Source of all values: a machine-learned model estimating the named method's output, not calculations or measurements. Some random noise has been added.

The value we adopt for the ML-HSE06 defect-pair binding energy of the nearest-neighbour pair of interstitial Co and the Ag-on-Ge substitution in SiGe, ordered as zinc blende (the real alloy is random) (remark: all defects neutral) is 1.42 eV.
At the ML-HSE06 level, the neutral complex binding energy for one Sr atom in place of a host Si atom as a nearest neighbour of Ag at a site normally held by Si in SiGe, ordered as zinc blende (the real alloy is random) is 0.79 eV.
At the ML-HSE06 level, the pair dissociation energy (energy needed to split the neutral pair into isolated neutral defects) for an extra Hf atom between lattice sites in the first coordination shell of Cu on a host lattice site in silicon is 2.66 eV.
ML-HSE06 | the Ag interstitial immediately neighbouring one O atom in an interstitial position in SiGe, ordered as zinc blende (the real alloy is random) | pair stabilization energy (energy saved by combining two neutral defects into a neutral complex) | about 0.2 eV
In the ML-HSE06 description of Ga on the Ge sublattice as a nearest neighbour of the Fe_Ge substitutional defect in SiGe, ordered as zinc blende (the real alloy is random) (remark: all defects neutral), the defect-pair binding energy is 0.5 eV.
For the Ta_i defect held at a vacancy decorated with four In on adjacent substitutional sites in germanium (remark: all defects neutral), the interstitial trapping energy expected from ML-HSE06 is about 1.36 eV.
Evaluating the pair binding energy (neutral charge states, negative if unbound) for Pt at an interstitial site immediately neighbouring substitutional La on the Ge site in SiGe with ML-HSE06 gives about 2.9 eV.
With the ML-HSE06 functional, the neutral-state binding energy for the nearest-neighbour pair of Na on a host lattice site and Ni on a host lattice site in silicon works out to about 1.86 eV.
Next is the Pt_i defect as a nearest neighbour of Pd occupying one Ge site in SiGe (remark: all defects neutral), where ML-HSE06 puts the defect-pair binding energy at 1.6 eV.
For a complex of a substitutional N atom and C occupying one Ge site at nearest-neighbour separation in Ge (Fd-3m), the neutral-pair binding energy expected from ML-HSE06 is 0.0 eV.
This section concerns the first-neighbour pair formed by an extra Ta atom between lattice sites and the Cl_Si substitutional defect in silicon (remark: all defects neutral), whose pair binding energy in ML-HSE06 is 2.3 eV.
